Estimates for ideal, clean interfaces

compound; functional; remark; work of separation [J/m²]
P2/c ScTaO4(11-1) on Fm-3m YN(100); ML-predicted r2SCAN+rVV10; -; 1.42
YB6 (110) [Pm-3m] covered by LaMg (110) [Pm-3m]; ML-predicted r2SCAN+rVV10; -; 3.42
CaCd2Sb2 (10-11) [P-3m1] covered by CuI (10-10) [P6_3mc]; ML-predicted r2SCAN+rVV10; -; 0.41
CaAg (111) [Cmcm] covered by Co (10-11) [P6_3/mmc]; ML-predicted r2SCAN+rVV10; -; 2.43
TiSi2 (111) (C54 structure) covered by Rh (001); ML-predicted r2SCAN+rVV10; this method has passed no lab check, and failed one on pairs that react; 5.27
P213 PdGa(110) on I4/mmm Na2HgO2(110); ML-predicted r2SCAN+rVV10; this method failed a lab check: work of separation; 1.08
P63/mmc C(0001) on Pm-3m Pd3Sn(111); ML-predicted r2SCAN+rVV10; -; 0.53
Ni3Sn4 (100) [C2/m] covered by WC (10-10) [P-6m2]; ML-predicted r2SCAN+rVV10; -; 3.4